Surrogate-model predictions

At the estimated HSE06 level, a defect pair of Bi incorporated on the Si sublattice and Al incorporated on the C sublattice in 4H-CSi shows a pair binding energy (Al_C⁻¹ + Bi_Si⁻¹ → (Al_C-Bi_Si)⁻², energy cost of separating the pair) of -0.07 eV.